Estimates, from a fitted model

# ML-estimated static permittivity; ML-estimated bulk modulus [gigapascals]; ML-estimated bandgap [eV]; ML-estimated total thermal conductivity [W/(m K)]; ML-estimated formation enthalpy [eV per atom]
TaZn2Ag3Ge3N6 is 19.4 113 1.75 2.3 -0.17
Gd2Zn6Sn4O17 is 14.0 169 3.68 3.5 -2.23
tin hafnium oxide SnHfO3 is 17.2 32.3 2.76 5.8 -2.81
sodium niobium nickel oxide NaNbNiO4 is 12.9 109 2.73 2.6 -2.29
K2Na3O6Re is 9.1 46.3 2.71 1.8 -1.89
Mg0.86Fe0.14O is 10.5 162 3.67 7.5 -2.84
calcium zinc tungsten oxide Ca5ZnW2O12 is 19.8 126 3.85 1.9 -2.87
Sr6Nb6Ni2Sn2O25 is 35.2 129 2.90 1.2 -2.81
K2MgZrO4 is 12.9 94 5.35 3.3 -2.88
Sr2Y3Cl7O19 is 7.1 34.1 6.27 1.5 -1.33
barium strontium fluoride Ba0.95Sr0.05F2 is 7.4 57 10.41 4.5 -4.18
tantalum beryllium silver oxide TaBe4AgO7 is 13.4 169 3.98 3.1 -2.73
Sr2CeSeO6 is 14.2 103 2.59 1.8 -2.71
Na14As2(N2O)3 is 9.1 46.4 2.25 2.6 -0.69
R-3 Sr2LaSbO6 is 18.0 127 4.08 2.1 -2.96
HfH2C2O6 is 7.1 42.4 4.97 3.2 -1.86